Machine-learning estimates for real and hypothetical materials (not simulated directly)

Calculations on Ba4SrAg4Bi (space group P42/mnm) with ML-r2SCAN meta-GGA yield a shear elastic modulus of 13 GPa.
Calculations on Ba4Sn3W2O16 (space group Pnn2) with ML-r2SCAN meta-GGA yield a shear elastic modulus of 81 GPa.
With ML-r2SCAN meta-GGA, we obtain for MgZn8Si2PdAu2 (space group P21/m, no. 11) a shear elastic modulus of 30 GPa.
Calculations on Li6Ti3MnCl4O9 (space group R-3c, no. 167) with ML-r2SCAN meta-GGA yield a shear elastic modulus of 46 GPa.
With ML-r2SCAN+rVV10, we obtain for CsSb6Te2 (space group I4/mmm) a shear elastic modulus of 15 GPa.
Calculations on La3Y2Bi3 (space group P63/mcm) with ML-r2SCAN+rVV10 yield a shear elastic modulus of 31 GPa.
Calculations on K3Au3Ge2 (space group R-3m, no. 166) with ML-r2SCAN+rVV10 yield a shear elastic modulus of 14 GPa.
Calculations on Be8BPO6N4 (space group P21, no. 4) with ML-r2SCAN+rVV10 yield a shear elastic modulus of 189 GPa.
With ML-r2SCAN+rVV10, we obtain for Ta4Mo3O19 (space group P-1, no. 2) a shear elastic modulus of 49 GPa.
With ML-r2SCAN meta-GGA, we obtain for KHg12 (space group C2) a shear elastic modulus of 4.6 GPa.
Calculations on Zr2GaIn (space group I4/mmm, no. 139) with ML-r2SCAN meta-GGA yield a shear elastic modulus of 55 GPa.
Calculations on CdSnN2 (space group Pna21) with ML-r2SCAN meta-GGA yield a shear elastic modulus of 50 GPa.
With ML-r2SCAN+U+rVV10, we obtain for Cs3Cr2Br9 (space group P63/mmc) a shear elastic modulus of 8 GPa.
With ML-r2SCAN meta-GGA, we obtain for K2LiPr(GaO3)2 (space group P21/c, no. 14) a shear elastic modulus of 34 GPa.
Calculations on Al2Co3Pd2Pt9 (space group P2221, no. 17) with ML-r2SCAN meta-GGA yield a shear elastic modulus of 84 GPa.
Calculations on Zr3Co2Zn3 (space group P-62m) with ML-r2SCAN meta-GGA yield a shear elastic modulus of 45 GPa.
With ML-r2SCAN meta-GGA, we obtain for CaYCu2Ga4 (space group Amm2, no. 38) a shear elastic modulus of 54 GPa.
Calculations on Cr3PtC (space group Pm-3m, no. 221) with ML-DFT (PBEsol) yield a shear elastic modulus of 161 GPa.
Calculations on KLiSO4 (space group P31c) with ML-r2SCAN meta-GGA yield a shear elastic modulus of 18 GPa.
Calculations on La4SnBiAs2Se4 (space group R3m, no. 160) with ML-r2SCAN+rVV10 yield a shear elastic modulus of 24 GPa.
With ML-r2SCAN meta-GGA, we obtain for Y5As4S (space group I4/m, no. 87) a shear elastic modulus of 59 GPa.
With ML-r2SCAN meta-GGA, we obtain for Cs2BaSiO4 (space group P21/c, no. 14) a shear elastic modulus of 15 GPa.
With ML-r2SCAN meta-GGA, we obtain for TiCoPt (space group P4/nmm, no. 129) a shear elastic modulus of 68 GPa.
With ML-r2SCAN+rVV10, we obtain for Sc4GaCoO9 (space group Imma) a shear elastic modulus of 86 GPa.